Within ML-r²SCAN, In$_{2}$RuSc$_{5}$ (space group #55) is found to have an E(lowest non-FM order) − E(FM) of 0 meV per magnetic atom.

Within ML-r²SCAN+U and HSE06, Mo$_{2}$O$_{16}$P$_{4}$Sr (space group #14) is found to have a n of 1.74.